Estimates from a network trained on simulations (not simulated directly):

Calculations on monoclinic CHfN (C2/m) with ML-HSE06 yield a birefringence of 0.307.

With ML-r2SCAN, we obtain for orthorhombic Ca-Ni-Ir compound Ca2NiIr (Amm2) a best-axis ρλ of 13.0 ×10⁻¹⁶ Ω m².

With ML-r²SCAN with spin–orbit coupling, we obtain for orthorhombic samarium scandium sulfide SmScS3 (Pnma) a valence-band spin-splitting energy of 0.00 meV.

With ML-r²SCAN shifted to the HSE06 gap, we obtain for trigonal gadolinium copper indium oxide GdCu2InO4 (P-3m1) a photon energy at which the direct absorption coefficient reaches 10 μm⁻¹ of 3.75 eV.

Calculations on Ag3TiF7 (Cm) with ML-r2SCAN yield an effective mass of the electron polaron of 2.33 mₑ.

With ML-r2SCAN, we obtain for orthorhombic As3Mg3P3SSe2 (I2_12_12_1) a frequency of the strongest IR mode of 336 cm⁻¹.

Calculations on tetragonal Ba2Rb6Se12Si3Zn (I-42m) with ML-r²SCAN+rVV10 yield a hole effective mass along the c axis of 4.0 mₑ.

Calculations on orthorhombic zirconium vanadium boride ZrV2B6 (Immm) with ML-r2SCAN yield a second-order elastic constant C13 of 131 GPa.

With ML-r²SCAN shifted to the HSE06 gap, we obtain for tetragonal cesium thallium magnesium fluoride CsTlMgF4 (I4mm) a predicted blueshift of the absorption onset from the bandgap of 0.073 eV.

Calculations on Cl incorporated on the S sublattice (Cl(S)) in monoclinic silver mercury indium sulfide AgHg2InS4 (Cm) (in the growth that favours it most) with ML-r²SCAN with HSE06 band edges (remark: further charges may be stable) yield a formation energy in the +1 charge state with the Fermi level at the valence band maximum of -0.25 eV.

With ML-r2SCAN, we obtain for MgSi (P1) a D(E_F) of 0.245 per eV per atom.

Calculations on the HfZrO4(001) (P2_1) [ferroelectric hafnia (100)]/Bi2Te3(0001) (R-3m) interface with ML-r²SCAN+rVV10 yield a potential step due to the interface dipole of 0.30 eV.